cubic hafnium vanadate (No. 205), substitutional Si on the vanadium site, growth conditions most conducive to defect formation by ML-r2SCAN with HSE06 band edges (remark: further charges may be stable) => formation energy with Fermi level in mid gap 1.14 eV
HfSi2 on GaN(10-10) by ML-r2SCAN with HSE06 band edges (remark: this method failed a lab check) => electron barrier 0.61 eV